Estimated by a model fitted to DFT

Formula & Method & Remark & Work of separation [J/m²] \\
\hline
BeO₂H₂(001) [P2₁2₁2₁] on top of NaF(100) [Fm-3m] & ML-estimated r2SCAN+rVV10 & - & 0.43 \\
SrSnO₃(001)–Mg(0001) interface & ML-estimated r2SCAN+rVV10 & this method failed a lab check: a work of adhesion's change between two substrates & 2.71 \\
Nb₄AlC₃(0001) [P6₃/mmc] on top of Li₃Sb(110) [Fm-3m] & ML-estimated r2SCAN+rVV10 & this method failed a lab check: work of separation & 2.21 \\
In(001) [I4/mmm] on top of YCo₅(10-10) [P6/mmm] & ML-estimated r2SCAN+rVV10 & - & 3.14 \\
KAuO₂(010) [Pmmm] on top of InN(11-20) [P6₃mc] & ML-estimated r2SCAN+rVV10 & - & 0.44 \\
TaTe₄(110) [P4/mcc] on top of VRh₃(110) [Pm-3m] & ML-estimated r2SCAN+rVV10 & - & 2.67 \\
Fm-3m K2Se(110) on R-3m NaScO2(10-14) & ML-estimated r2SCAN+rVV10 & - & 0.39 \\
Ba₃MgNb₂O₉(11-20) [P-3m1] on top of B(11-20) [R-3m] & ML-estimated r2SCAN+rVV10 & - & 1.92 \\
LaBi(100) [Fm-3m] on top of ThTe(100) [Pm-3m] & ML-estimated r2SCAN+rVV10 & - & 1.63 \\
Ta₂Si(101) [I4/mcm] on top of MgMoN₂(0001) [P6₃/mmc] & ML-estimated r2SCAN+rVV10 & this method failed a lab check: work of separation & 1.87 \\
MoB₂(10-14) [R-3m] on top of BaTe₃(100) [P-42₁m] & ML-estimated r2SCAN+rVV10 & this method failed a lab check: work of separation & 1.67 \\
Ta₂Si(101) [I4/mcm] on top of CuAl₂(110) [I4/mcm] & ML-estimated r2SCAN+rVV10 & - & 3.3 \\